BaB₂Se₄ (Cccm), Fe_B, growth conditions most conducive to defect formation
functional: ML-r2SCAN+rVV10 with HSE06 band edges
remark: further charges may be stable
defect formation energy at mid-gap: 0.48 eV

AuAl₂(111)/1L α-In₂Se₃ (octahedral In down) contact
functional: ML-r2SCAN+rVV10
unrelaxed work of adhesion: 1.39 J/m2

Hf₆₃Nb₇Si₃₀ glass
functional: ML-DFT (r2SCAN)
remark: a learned potential made the glass
density (d): 11.39 g/cm³

Cs₄GeO₄ (P-1)
functional: ML-hybrid DFT (HSE06)
ε_∞: 2.94

C3H5NO2SZn (P212121), at 300 K
functional: ML-r2SCAN+rVV10
lattice thermal conductivity without isotope scattering: 1.53 W/mK

a-SiO₂/a-HfO₂ interface with Gd–Ga oxide interlayer (cation ratio 75:25)
functional: ML-DFT (r2SCAN)
remark: a learned potential made the glass; this method failed a lab check; the HfO2 is largely crystalline
ΔV_th: -0.345 V

junction between Hg₀.₃₁₂₅Zn₀.₆₈₇₅S and Si on Si₀.₂₅Ge₀.₇₅(001)
functional: ML-HSE06 + SOC
remark: this method failed a lab check
conduction band offset of Si with respect to Hg₀.₃₁₂₅Zn₀.₆₈₇₅S: -0.13 eV

Cr(110)/1L SnSe contact
functional: ML-r2SCAN+rVV10
unrelaxed work of adhesion: 4.11 J/m2

LaPt₄In (Cmmm), (110) facet
functional: ML-RPBE
RPBE-calculated oxygen adsorption energy ΔE_O*: -0.27 eV

In0.875Ga0.125As/In0.125Al0.75Ga0.125As0.875P0.125 on InP0.5625Sb0.4375(001)
functional: ML-HSE06 + SOC
remark: this method failed a lab check
conduction band offset of In₀.₁₂₅Al₀.₇₅Ga₀.₁₂₅As₀.₈₇₅P₀.₁₂₅ with respect to In₀.₈₇₅Ga₀.₁₂₅As: 0.82 eV

K₂V(BaO₃)(HBaO₃)·2H₂O (Pnma), (011) facet, from the bulk band edges
functional: ML-hybrid DFT (HSE06)
ionization potential: 5.82 eV

Sr₃PtSn₃ (C2/m)
functional: ML-DFT (r2SCAN)
ω_p: 2.63 eV

RbHfSe₂F (P2₁/m), F_Se, growth conditions most conducive to defect formation
functional: ML-r2SCAN with HSE06 band edges
remark: further charges may be stable
defect formation energy at mid-gap: -0.14 eV

lithium in platinum at 700 K
functional: ML-DFT (r2SCAN)
free energy of grain boundary segregation: 0.03 eV

Ir₅Au₄ (I4/mmm), (001) facet
functional: ML-RPBE
RPBE-calculated adsorption energy E_ads for CO: -0.39 eV

Ta₄₃C₅₇ glass (ρ = 2.660 g/cm³)
functional: ML-r2SCAN+rVV10
remark: a learned potential made the glass
Young's modulus E: 312 GPa